# ML estimates

According to ML-hybrid DFT (HSE06), boron replacing fluorine in SrF2 (strontium fluoride) in No. 225 (remark: further charges may be stable) has a (1+/0) CTL above the VBM of 4.66 eV.
According to ML-DFT (r2SCAN), Ca2Pd9Bi(001) surface in No. 123 has an adsorption energy of CO calculated with the r²SCAN functional of -2.19 eV.
At the ML-DFT (r2SCAN) level, MgCr8Ba10O30(1-11) surface in No. 1 shows a specific surface energy of 0.64 J/m².
According to ML-DFT (r2SCAN), Ba3Y4O9 in No. 146 has an ε_s of 27.3.
At the ML-r²SCAN and r²SCAN+rVV10 level, CH4LiN3 (lithium guanidinate) in No. 14 shows an electronic part of the relative permittivity (ε_el) of 2.74.
At the ML-r²SCAN+U and HSE06 level, V6Si4O17 in No. 1 shows an ε_s of 9.4.
According to ML-RPBE, BaSi2Sb3(010) surface in No. 9 has a specific surface energy of 0.27 J/m².
At the ML model of a dielectric-dependent hybrid with spin–orbit coupling level, a SrxPb1−xSnO3 (x = 0.5)/LaScO3 heterostructure, strained to BaHf0.25Ti0.75O3 (001) (remark: this method failed a lab check) shows a conduction band lineup (second layer measured from the first layer) of 2.44 eV.
At the ML-hybrid DFT (HSE06) level, SrCu4O3 in I41/amd shows an estimated band-gap energy of 2.62 eV.
At the ML-DFT (r2SCAN) level, a neutral bismuth monovacancy in Bi2GeO5 in No. 36 (Bi-rich conditions) shows a formation energy of 6.31 eV.
According to ML-DFT (r2SCAN), Hf2B2O7 in No. 62 (300 K) has an isotopically pure lattice thermal conductivity of 10.5 W/m-K.
At the ML-DFT (r2SCAN) level, YTi2Fe3Si5Au(010) surface in No. 49 shows an adsorption energy of HCOO calculated with the r²SCAN functional of -3.05 eV.
According to ML-DFT (r2SCAN), Cs4ScAlBi4 in Pnma (temperature: 300) has an isotope-pure κ_ph at room temperature, averaged over directions (BTE, r2SCAN) of 0.285 W/m-K.
According to ML-DFT (r2SCAN), the (20-1) surface of Hf4Rh5Pt in C2/m has a specific surface energy of 2.14 J/m².
At the ML-r²SCAN+U level, CaV2O6 (calcium metavanadate) in No. 1 shows a formation energy of -2.65 eV atom⁻¹.
At the ML-r²SCAN+rVV10 level, a-Al0.63Hf0.27Si0.06Zr0.04O0.969N0.477 (remark: a learned potential made the glass) shows a density (d) of 5.42 g/cm³.
At the ML-DFT (r2SCAN) level, amorphous 75.4B2O3-12.3PbO-12.3TeO2 (mol%) (remark: a learned potential made the glass) shows a static dielectric constant of 5.51.
According to ML-DFT (r2SCAN), ScRhSn4 in No. 140 has a formation energy of -0.41 eV atom⁻¹.
According to ML-r²SCAN, quasi-harmonic to first order, CeMn6Cr8Te8S8 in No. 107 has a r2SCAN-calculated average linear thermal expansivity at room temperature of 13.2 ppm/K.
At the ML-r²SCAN with HSE06's shift level, a-Sb35Sn10Se55 (remark: a learned potential made the glass; this method failed a lab check) shows an estimated Tauc bandgap E_g of 1.05 eV.
According to ML-DFT (r2SCAN), Ca2MgAg3 in P63/mmc has an incompressibility of 49.5 GPa.
According to ML-DFT (r2SCAN), Ti3CrCo2(10-12) surface in No. 164 has a work function φ of 4.34 eV.
According to ML-DFT (r2SCAN), Na3Ga14As4S3 in No. 166 has a shear modulus μ of 29.5 GPa.
According to ML-r²SCAN with hybrid band edges, amorphous Sr0.8Ta0.2Se1.11N0.12 on Si (remark: a learned potential made the glass; this method failed a lab check) has a conduction-band offset ΔE_c (insulator minus the semiconductor) of 1.14 eV.